Machine-learning estimates for known or invented materials:

[ML-r²SCAN] YMn4Ge6 (I-42m), (103) surface: surface energy σ = 1.00 J m⁻²